Predictions of a model fitted to DFT for possibly hypothetical materials (not calculations)

At the ML-DD-r²SCANH with spin-orbit coupling level, rhombohedral BaAc2Te4 [R-3m, rhombohedral] shows an estimated VBM–CBM gap of 2.31 eV. According to ML-hybrid DFT (HSE06), orthorhombic Mg6HgSbS3 [Pmn21, orthorhombic] has an estimated VBM–CBM gap of 0.03 eV. According to ML-hybrid DFT (HSE06), tetragonal Er8Lu4Zr9O36 [P41212, tetragonal] (remark: 4f levels left out) has an estimated VBM–CBM gap of 5.76 eV. At the ML-HSE06+D3 level, orthorhombic Sr2CuH5 [Ama2, orthorhombic] shows an estimated VBM–CBM gap of 2.79 eV. According to an ML model of an optimally tuned hybrid with spin-orbit coupling, monoclinic La2CaSnO6 [P21/c, monoclinic] has an estimated VBM–CBM gap of 6.73 eV. At the ML-hybrid DFT (HSE06) level, rhombohedral LiAgHfSe3 [R3m, rhombohedral] shows an estimated VBM–CBM gap of 1.58 eV. According to ML-hybrid DFT (HSE06), cubic La9InTe14 [Fm-3m, cubic] has an estimated VBM–CBM gap of 0.85 eV. According to ML-DD-RSH-CAM with spin-orbit coupling, monoclinic barium sulphate [P21/c, monoclinic] has an estimated VBM–CBM gap of 10.48 eV. At the ML-DD-RSH-CAM with spin-orbit coupling level, orthorhombic LaYB2O6 [Pnma, orthorhombic] shows an estimated VBM–CBM gap of 8.67 eV. According to ML-hybrid DFT (HSE06), hexagonal Cs2Te3 [P61, hexagonal] has an estimated VBM–CBM gap of 1.31 eV. According to ML-hybrid DFT (HSE06), triclinic Na4ZnGa2Rh3N12 [P-1, triclinic] has an estimated VBM–CBM gap of 0.28 eV. At the ML-hybrid DFT (HSE06) level, tetragonal Nd6Zr4TlO13 [P4mm, tetragonal] (remark: 4f levels left out) shows an estimated VBM–CBM gap of 0.00 eV. According to ML-hybrid DFT (HSE06), tetragonal In4GeAs3 [I-42m, tetragonal] has an estimated VBM–CBM gap of 0.00 eV. According to ML-hybrid DFT (HSE06), Ba6MgBe3Zn2Te12 [C2] has an estimated VBM–CBM gap of 2.26 eV. According to ML-hybrid DFT (HSE06), Hg6SeS3I2Cl2 [P21] has an estimated VBM–CBM gap of 2.34 eV. According to ML-hybrid DFT (HSE06), SrCo8P8O34 [C2/m] has an estimated VBM–CBM gap of 0.88 eV.